Rough figures, taken from calculations and perturbed at random

When a defect pair of a substitutional Al impurity at the La site and a substitutional Al impurity at the La site (Al_La–Al_La) in A-type lanthanum(III) oxide is calculated with approximate HSE06 hybrid DFT (remark: some electrons of Al_La–Al_La(-2) may be the host's own), the (0/-2) thermodynamic transition level above the valence band edge is 5.12 eV.
When a defect pair of Cr at an interstitial site and substitutional Zn (Cr_i–Zn_Si) in elemental silicon is calculated with approximate HSE06 hybrid DFT, the (0/-1) thermodynamic transition level above the valence band edge is 1.09 eV.
When a defect pair of a substitutional In impurity at the Ga site and a substitutional Ca impurity at the Ga site (In_Ga–Ca_Ga) in gallium mononitride is calculated with approximate HSE06 hybrid DFT, the (+1/0) thermodynamic transition level above the valence band edge is -0.3 eV.
When a defect pair of a substitutional Si impurity at the Hf site and a substitutional Ga impurity at the Hf site (Si_Hf–Ga_Hf) in hafnium zirconate [Pc] (an ordered alloy) is calculated with approximate HSE06 hybrid DFT (remark: the host may rearrange around Ga_Hf–Si_Hf(+1)), the (+1/0) thermodynamic transition level above the valence band edge is 1.03 eV.
We ran approximate HSE06 hybrid DFT on a defect pair of a substitutional F impurity at the O site and a substitutional C impurity at the O site (F_O–C_O) in monoclinic hafnium dioxide [P2_1/c] and found that its (+4/+2) thermodynamic transition level above the valence band edge is 2.61 eV.
We ran approximate HSE06 hybrid DFT on a defect pair of a vacancy on the B sublattice and a substitutional Si impurity at the As site (V_B–Si_As) in cubic boron monoarsenide [F-43m] and found that its (0/-1) thermodynamic transition level above the valence band edge is 0.64 eV.
When a defect pair of F at an interstitial site and a substitutional Mo impurity at the In site (F_i–Mo_In) in bixbyite indium sesquioxide is calculated with approximate HSE06 hybrid DFT, the (+1/0) thermodynamic transition level above the valence band edge is 2.61 eV.
We ran approximate HSE06 hybrid DFT on a defect pair of a substitutional F impurity at the O site and a substitutional C impurity at the Si site (F_O–C_Si) in low quartz (silicon(IV) oxide) and found that its (+1/0) thermodynamic transition level above the valence band edge is 5.4 eV.
We ran approximate HSE06 hybrid DFT on a defect pair of a substitutional Ti impurity at the Si site and a substitutional As impurity at the Si site (Ti_Si–As_Si) in 4H-carborundum and found that its (+1/0) thermodynamic transition level above the valence band edge is 2.82 eV.
When Hf vacancy in HfSiO4 [I41/amd] is calculated with approximate HSE06 hybrid DFT (remark: the host may rearrange around v_Hf(+2); the host may rearrange around v_Hf(+1)), the (+2/+1) thermodynamic transition level above the valence band edge is 0.58 eV.
We ran approximate HSE06 hybrid DFT on a defect pair of a substitutional Ge impurity at the Al site and a substitutional Ca impurity at the Al site (Ge_Al–Ca_Al) in aluminium nitride and found that its (+1/0) thermodynamic transition level above the valence band edge is 0.1 eV.
When Al on Mg's site next to Ga on Mg's site in MgO [Fm-3m] is calculated with approximate HSE06 hybrid DFT, the (+2/0) thermodynamic transition level above the valence band edge is 5.31 eV.
We ran approximate HSE06 hybrid DFT on a defect pair of a substitutional Si impurity at the Al site and a substitutional Hf impurity at the Al site (Si_Al–Hf_Al) in θ-aluminium oxide [C2/m] and found that its (-1/-2) thermodynamic transition level above the valence band edge is 5.86 eV.
When a defect pair of a substitutional P impurity at the Si site and a substitutional Al impurity at the Si site (P_Si–Al_Si) in zircon (ZrSiO4) is calculated with approximate HSE06 hybrid DFT, the (0/-2) thermodynamic transition level above the valence band edge is 5.86 eV.
When a defect pair of a substitutional Se impurity at the As site and a substitutional S impurity at the As site (Se_As–S_As) in gallium monoarsenide is calculated with approximate HSE06 hybrid DFT (remark: the host may rearrange around S_As–Se_As(0)), the (+2/0) thermodynamic transition level above the valence band edge is 0.41 eV.
When a defect pair of a substitutional Ta impurity at the Zr site and a substitutional La impurity at the Zr site (Ta_Zr–La_Zr) in m-zirconium oxide is calculated with approximate HSE06 hybrid DFT, the (+1/0) thermodynamic transition level above the valence band edge is 0.78 eV.
When a defect pair of a substitutional Zn impurity at the Sn site and a substitutional Sb impurity at the Sn site (Zn_Sn–Sb_Sn) in rutile tin(IV) oxide is calculated with approximate HSE06 hybrid DFT, the (0/-1) thermodynamic transition level above the valence band edge is 0.55 eV.
When As on C's site next to O on C's site in C [Fd-3m] is calculated with approximate HSE06 hybrid DFT (remark: As_C–O_C(0) has rearranged away from the named sites), the (+1/0) thermodynamic transition level above the valence band edge is 2.06 eV.
We ran approximate HSE06 hybrid DFT on C on N's site next to O on N's site in Si2N2O [Cmc21] (remark: C_N–O_N(0) has rearranged away from the named sites) and found that its (+1/0) thermodynamic transition level above the valence band edge is 2.02 eV.
When a defect pair of a vacancy on the Zn sublattice and a substitutional F impurity at the O site (V_Zn–F_O) in zinc monoxide is calculated with approximate HSE06 hybrid DFT, the (+1/0) thermodynamic transition level above the valence band edge is 0.74 eV.
We ran approximate HSE06 hybrid DFT on a defect pair of a substitutional O impurity at the N site and a substitutional Mg impurity at the Si site (O_N–Mg_Si) in β-trisilicon tetranitride and found that its (0/-1) thermodynamic transition level above the valence band edge is 1.03 eV.